Predictions of a model fitted to DFT for real and hypothetical materials (not first-principles results):

Task: estimate the ML-DFT-r2SCAN result for Fe7PtSn24Y8 (#156) (remark: without LO-TO splitting).
Answer: highest zone-center phonon frequency 240 cm-1

Task: estimate the ML-DFT-r2SCAN result for Ca5Ni4Y6 (#71).
Answer: bulk modulus 35.6 GPa

Q: What does ML-r2SCAN+rVV10 with HSE06 band edges give for tin(100) in contact with Al2SiO5(101) (andalusite type)?
A: The electron barrier is 2.74 eV.

Task: estimate the ML-DFT-r2SCAN result for CoGeNi2Sc4 (#166).
Answer: estimated band gap 0.00 eV